Estimates, from a fitted model

Table. ML-estimated melting temperature [kelvin].
BaPd = 1215
N2SnI2 = 549
RbCaBr3 = 970
BaZn3F8 = 1167